The numbers that follow are not calculations or measurements: all are machine-learned estimates of what the specified method would give. Some random noise has been added.

Method: estimated r2SCAN; property: interfacial dopant segregation energy; structure: the Al interstitial at the interface of SiGe(110) with an overlayer of V (bcc) (remark: an idealized interface); value: -3.0 eV.
For a system consisting of substitutional B on the Si site at the Si(001) face beneath a layer of amorphous Sc0.9Hf0.1O1.55 (remark: an idealized interface; a learned potential made the glass), the estimated r2SCAN segregation energy (minimum dopant energy over interface sites minus its energy within the semiconductor) is -0.37 eV.
Q: What is the estimated r2SCAN bulk-to-interface transfer energy (dopant energy at the best interface site minus that in the semiconductor) for the Na_i defect in the interfacial region of Pd5In3/Si(111) (remark: an idealized interface)? A: -2.7 eV.
When the Ni interstitial at the plane of contact between Sr and Ge(001) (remark: an idealized interface) is treated with estimated r2SCAN, the interfacial dopant segregation energy is -1.12 eV.
For the segregation energy per dopant atom for the S-on-Si substitution at the Si(110) face beneath a layer of PdCu3 (relaxed from COD 5910109) (remark: an idealized interface), the estimated r2SCAN value is -2.2 eV.
